Q: What does ML-r2SCAN, quasi-harmonic to first order give for ZnFe2O4 (P2/m)?
A: The r2SCAN-calculated average linear thermal expansivity at room temperature is 11.6 10⁻⁶/K.

Q: What does ML-r2SCAN, quasi-harmonic to first order give for intermetallic FeCo2In3 (Pmma, No. 51)?
A: The r2SCAN-calculated average linear thermal expansivity at room temperature is 16.0 10⁻⁶/K.